# Predictions of a model fitted to DFT for real and hypothetical materials (not simulated directly)

ML-r²SCAN gives PdIn2La (Cmcm, #63) an average linear thermal expansion coefficient at 300 K of 15 10⁻⁶/K.